* Au5In2Si2 (C2/m): ML-DFT (r2SCAN) ρ0λ product 16.5 ×10⁻¹⁶ Ω m²
* TiCu4Sb2P2 (F-43m): ML-r2SCAN+rVV10 cohesive energy per atom 3.99 eV atom⁻¹